Rough figures, taken from calculations and perturbed at random.

With approximate HSE, the metastable trap depth E_c − E_t (-/2-) for an aluminum–phosphorus defect pair (Al_C–P_C) in diamond (C) is 1.1 eV.
With approximate r²SCAN, the lowest energy found relative to the nearest-neighbour configuration for defects 3.56 Å apart in charge state +1 for a chlorine–yttrium defect pair (Cl_O–Y_Al) in corundum (Al2O3) is 0.57 eV.
Approximate r2SCAN (VASP, relaxed) puts the segregation energy E_seg from the bulk for Ga_Si at the a-Ti0.62(Si,Ge)0.38/Si0.5Ge0.5 contact (sample 1, plane 4, site 1, neighbours: 2 Ge, 2 Si) at -0.06 eV.
For a beryllium–beryllium defect pair (Be_Al–Be_Al) in AlN (remark: the host may rearrange around Be_Al–Be_Al(+1)), the trap level E_t − E_v (+/-) expected from approximate HSE is 0.97 eV.
If approximate r²SCAN is used for vacancy-assisted diffusion of substitutional chlorine on oxygen sites in zircon-type ZrSiO4 (I41/amd, No. 141, 3+ charge state), the resulting 3D migration barrier is 3.3 eV.
For the Al0.25Ga0.75As/GaAs(001) heterojunction with an interfacial Cu interstitial (1.56·10¹⁴ at./cm²), we find the approximate r²SCAN E_rel of an interstitial in the Al0.25Ga0.75As interior vs. the main interface site to be about -0.02 eV.
